# Output of a DFT surrogate for possibly hypothetical materials

Crystal; Symmetry; Method; Electron effective mass [m_e]
orthorhombic Hf2 O3 S1; Pcca; ML-DFT (r2SCAN); 0.95
triclinic Am3 As6 Cr1 Fe4 O27; P1̄; ML-r²SCAN+U; 22.7
C7H13IrHf5; C2; ML-r²SCAN+rVV10; 2.10
monoclinic C₁₄H₁₄N₂Na₂S₅; Pc; ML-r²SCAN+rVV10; 5.6
orthorhombic Ba4 Ca1 Mn1 Se10 Zr2; Cmcm; ML-r²SCAN+rVV10; 0.55
Sc3Pt2AuSiSb2; Imm2; ML-DFT (r2SCAN); 0.73
monoclinic CsCoF₄·2H₂O; C2/c; ML-r²SCAN+U; 45
Zr7AsO16; P-421c; ML-r²SCAN+U; 4.9
orthorhombic Cu1 Na6 S11 Sb1 U2; Cmmm; ML-r²SCAN+rVV10; 7.5
trigonal Cr1 O6 Sc1 Se1; P3̄1c; ML-r²SCAN+U; 1.63
rhombohedral Ac3 Bi1 Ca2 Se1 Te4; R3c; ML-r²SCAN+rVV10; 0.42
orthorhombic Ca1 Nd2 O4; Pnma; ML-DFT (r2SCAN); 0.86
tetragonal Cu2 Mg1 Si1 Te4; I4̄2m; ML-HSE06 with spin-orbit coupling where it matters, over all directions; 0.39
cubic B; I4̄3m; ML-DFT (r2SCAN); 0.63
La2Zn8Ag2Te9Se3; R-3m; ML-r²SCAN+rVV10; 0.30
rhombohedral Ag3 Bi1 S3; R3c; ML-r²SCAN+rVV10; 0.51
Rb2SrCaBr7Cl; P21/c; ML-r²SCAN+rVV10; 4.4
LiCeCr2O8; Amm2; ML-r²SCAN+U; 3.1
orthorhombic As1 Cd1 Ga1 S1; Pmm2; ML-DFT (r2SCAN); 0.088
orthorhombic H6 K1 Li2 N3; Cmcm; ML-r²SCAN+rVV10; 0.50
PrAlH6; C2/c; ML-DFT (r2SCAN); 0.53
monoclinic Ag1 Ca2 O6 Se1; P2₁/c; ML-DFT (r2SCAN); 5.7
Ca5Mg3Zn2Se10; P-6m2; ML-hybrid DFT (HSE06); 0.31
LiTl5Cl6; C2/m; ML-r²SCAN+rVV10; 0.46
monoclinic Al1 Bi1 Ga2 O6; C2/c; ML-DFT (r2SCAN); 1.10
trigonal Be7 Hg1 Te8; P3; ML-r²SCAN+rVV10; 0.48
cubic B3 Cl1 Li4 O12 Si3; P4̄3n; ML-DFT (r2SCAN); 0.57
K2TlFeO4; P2/m; ML-DFT (r2SCAN); 0.50
tetragonal Ge1 K2 Mn1 S4; I4̄2m; ML-r²SCAN+rVV10; 1.16
triclinic Ca2 Cr1 F8 Zn1; P1̄; ML-DFT (r2SCAN); 1.38
orthorhombic F3 Na1 O1 Ti1; Cmc2₁; ML-DFT (r2SCAN); 4.9
MnCl2; C2/m; ML-r²SCAN+U+rVV10; 1.69